Within ML-HSE06, on the structure from r2SCAN+U, orthorhombic Ca2VO4 (Pbam, no. 55) is found to have a high-frequency dielectric constant of 4.09.